ML-r²SCAN gives KLiPuS3 (space group Cmcm, No. 63) a directionally averaged lattice thermal conductivity κl at 300 K for a monoisotopic composition (Peierls–Boltzmann equation, r2SCAN) of 2.2 W/m·K.
ML-r2SCAN+rVV10 predicts that Sr2Cu2ThS5 (space group P-1, No. 2) (at 300 kelvin) has a monoisotopic lattice thermal conductivity of 1.8 W/m·K.
ML-r²SCAN predicts that Cd3In2Te9 (space group P1, No. 1) has a directionally averaged lattice thermal conductivity κl at 300 K for a monoisotopic composition (Peierls–Boltzmann equation, r2SCAN) of 0.9 W/m·K.
ML-r2SCAN+rVV10 gives Ag3Sb5O14 (space group P-1) (temperature: 300) a directionally averaged lattice thermal conductivity κl at 300 K for a monoisotopic composition (Peierls–Boltzmann equation, r2SCAN) of 1.4 W/m·K.
ML-r²SCAN predicts that Sr3IrPd2O9 (space group P-1, No. 2) (at 300 kelvin) has a monoisotopic lattice thermal conductivity of 4 W/m·K.
ML-r2SCAN+U gives Ba6CaNi2W3O18 (space group P-3m1, No. 164) (at 300 kelvin) a monoisotopic lattice thermal conductivity of 4 W/m·K.
ML-r2SCAN+rVV10 predicts that Mg3H4O (space group R-3m, No. 166) has a directionally averaged lattice thermal conductivity κl at 300 K for a monoisotopic composition (Peierls–Boltzmann equation, r2SCAN) of 22 W/m·K.
ML-r²SCAN gives KV3O8 (space group P21/m) (at 300 K) a monoisotopic lattice thermal conductivity of 1.8 W/m·K.
ML-r²SCAN gives Ba2Hf3S8 (space group C2/m) (at 300 K) a monoisotopic lattice thermal conductivity of 2.5 W/m·K.
ML-r2SCAN+rVV10 predicts that MnGe8Te24Mo7W8 (space group P1) (at 300 K) has a monoisotopic lattice thermal conductivity of 7 W/m·K.
ML-r²SCAN predicts that Rb2Gd4Cu4S9 (space group C2/m, No. 12) (at 300 kelvin) has a monoisotopic lattice thermal conductivity of 1.6 W/m·K.
ML-r2SCAN+rVV10 predicts that Al5GeSb3Te (space group P1, No. 1) has a directionally averaged lattice thermal conductivity κl at 300 K for a monoisotopic composition (Peierls–Boltzmann equation, r2SCAN) of 25 W/m·K.
ML-r2SCAN+rVV10 predicts that ordered RbTe0.5Se1.5 (space group C2/c, No. 15) (at 300 kelvin) has a monoisotopic lattice thermal conductivity of 0.5 W/m·K.
ML-r²SCAN gives Au3ScO6 (space group P-1) (at 300 K) a monoisotopic lattice thermal conductivity of 11 W/m·K.
ML-r2SCAN+rVV10 gives C16H10CoN12 (space group C2/m, No. 12) (at 300 kelvin) a monoisotopic lattice thermal conductivity of 1.8 W/m·K.
ML-r2SCAN+rVV10 predicts that AgAsS2 (space group P21) (at 300 K) has a monoisotopic lattice thermal conductivity of 0.8 W/m·K.
ML-r²SCAN predicts that Ba3MgO4 (space group P4/nmm, No. 129) (at 300 kelvin) has a monoisotopic lattice thermal conductivity of 2.5 W/m·K.
ML-r²SCAN predicts that As2FeSe4 (space group P4/nbm, No. 125) (at 300 kelvin) has a monoisotopic lattice thermal conductivity of 1.6 W/m·K.
ML-r²SCAN predicts that Be2GeSiAs4 (space group I-4, No. 82) (at 300 kelvin) has a monoisotopic lattice thermal conductivity of 67 W/m·K.
ML-r2SCAN+rVV10 predicts that Ag2InGaS4 (space group I-4, No. 82) (at 300 kelvin) has a monoisotopic lattice thermal conductivity of 0.7 W/m·K.
ML-r²SCAN predicts that Sr2AlNbO6 (space group Fm-3m) (temperature: 300) has a directionally averaged lattice thermal conductivity κl at 300 K for a monoisotopic composition (Peierls–Boltzmann equation, r2SCAN) of 9 W/m·K.
ML-r²SCAN predicts that NaLa2AlS5 (space group Cmc21, No. 36) (temperature: 300) has a directionally averaged lattice thermal conductivity κl at 300 K for a monoisotopic composition (Peierls–Boltzmann equation, r2SCAN) of 1.7 W/m·K.
ML-r²SCAN predicts that Fe2GeO5 (space group C2/c, No. 15) has a directionally averaged lattice thermal conductivity κl at 300 K for a monoisotopic composition (Peierls–Boltzmann equation, r2SCAN) of 9 W/m·K.
ML-r2SCAN+U predicts that Sr2AlVO5 (space group Ima2) (at 300 K) has a monoisotopic lattice thermal conductivity of 4 W/m·K.
ML-r2SCAN+U predicts that ScGaHfO5 (space group C2/c) (at 300 K) has a monoisotopic lattice thermal conductivity of 9 W/m·K.
ML-r²SCAN predicts that LiAl2O2N (space group Cmc21, No. 36) has a directionally averaged lattice thermal conductivity κl at 300 K for a monoisotopic composition (Peierls–Boltzmann equation, r2SCAN) of 41 W/m·K.
ML-r²SCAN predicts that La6InBiS12 (space group Pnnm, No. 58) (at 300 kelvin) has a monoisotopic lattice thermal conductivity of 1.3 W/m·K.
ML-r²SCAN gives GeAl4As3Te2 (space group P-1, No. 2) (temperature: 300) a directionally averaged lattice thermal conductivity κl at 300 K for a monoisotopic composition (Peierls–Boltzmann equation, r2SCAN) of 12 W/m·K.
ML-r2SCAN+U gives Mg9Nb4As2O24 (space group I4/m, No. 87) (at 300 kelvin) a monoisotopic lattice thermal conductivity of 7 W/m·K.
ML-r2SCAN+rVV10 predicts that BaPbBiI (space group R3m, No. 160) (temperature: 300) has a directionally averaged lattice thermal conductivity κl at 300 K for a monoisotopic composition (Peierls–Boltzmann equation, r2SCAN) of 1.2 W/m·K.
ML-r²SCAN predicts that Sr3CdO4 (space group Pm-3m, No. 221) has a directionally averaged lattice thermal conductivity κl at 300 K for a monoisotopic composition (Peierls–Boltzmann equation, r2SCAN) of 6 W/m·K.
ML-r2SCAN+rVV10 gives Sb2SiS5 (space group C2/c, No. 15) (temperature: 300) a directionally averaged lattice thermal conductivity κl at 300 K for a monoisotopic composition (Peierls–Boltzmann equation, r2SCAN) of 0.8 W/m·K.